A machine-learned model estimated all of the following values to approximate the stated functional; they are not calculations or measurements. Some random noise has been added.

Applied to the Ag_i-As_Si complex in zinc blende GeSi (F-43m, no. 216, ordered alloy), ML-DFT-HSE06 gives the pairing energy (neutral defects, energy released on pairing) as 0.0 eV.
The entry for the Mo interstitial bound to a dopant-vacancy complex of composition SeV in diamond cubic Si records the ML-DFT-HSE06 sequential binding energy (energy with which the preformed neutral cluster holds one further neutral interstitial) as 3.20 eV.
The association energy (neutral pair from neutral constituents, positive means attraction) for Ta_{i}–Hf_{Ge} in zinc-blende Si0.5Ge0.5 (chemically ordered alloy), according to ML-DFT-HSE06, is about 1.7 eV.
Note on interstitial Pt attached to a vacant site bordered by three S in substitutional positions in diamond-cubic Ge (Fd-3m) (remark: all defects neutral): binding energy of the added interstitial with ML-DFT-HSE06 is 2.22 eV.
ML-DFT-HSE06 overall binding energy for the Se2AlV cluster in diamond-cubic Ge (Fd-3m) (remark: all defects neutral): 5.2 eV.
Using ML-DFT-HSE06, we find that the trap binding energy (last interstitial only, all species neutral, positive if trapped) for the defect in diamond cubic elemental silicon made by adding an extra Cu atom between lattice sites to the In3V complex is 1.8 eV.
System: Si-I containing a single Al interstitial attached to a vacancy whose nearest neighbours include four Ga (remark: all defects neutral); functional: ML-DFT-HSE06; interstitial-to-cluster binding energy: 2.4 eV.
For the Zn-Ca pair (Zn_Ge–Ca_Ge) in diamond-cubic Ge, the binding energy (positive if they attract) (between neutral defects) expected from ML-DFT-HSE06 is 1.3 eV.
The ML-DFT-HSE06 data give the attachment energy (one extra neutral interstitial joining a neutral cluster, positive if bound) for the Co interstitial bound to a cluster of one Ga substituted next to a vacancy in diamond-cubic Ge (Fd-3m) as 3.4 eV.
Q: What is the ML-DFT-HSE06 binding energy of the complex for neutral defects (positive means attraction) for a nitrogen–palladium defect pair (N_i–Pd_i) in germanium? A: 1.1 eV.
In the case of the Li_i defect trapped by a vacant site bordered by two As in substitutional positions in Si (remark: all defects neutral), the stepwise interstitial binding energy from ML-DFT-HSE06 is 2.16 eV.
According to ML-DFT-HSE06, the incremental binding energy (separate cluster and interstitial minus the combined complex, all neutral) for interstitial Na held at the GeV complex in diamond cubic Si (Fd-3m) equals 2.3 eV.
The ML-DFT-HSE06 functional places the E_bind (neutral pair from neutral constituents, positive = bound) for substitutional manganese on the germanium site complexed with substitutional oxygen on the silicon site in zincblende Si0.5Ge0.5 (ordered alloy) at about 2.4 eV.
For the E_b (positive means attraction) for neutral pair from neutral constituents of a Cu substitutional neighboring Cl in an interstitial position in diamond-cubic germanium (Fd-3m), ML-DFT-HSE06 yields 1.3 eV.
The binding energy (positive if they attract) (between neutral defects) that ML-DFT-HSE06 assigns to a substitutional tellurium impurity adjacent to a substitutional bromine impurity (Te_{Ge}–Br_{Ge}) in α-Ge is about 2.0 eV.
The binding energy Eb (neutral defects, energy released on pairing) obtained with ML-DFT-HSE06 for Ca on a lattice site neighboring vanadium on a lattice site in diamond cubic silicon (Fd-3m) is 2.9 eV.
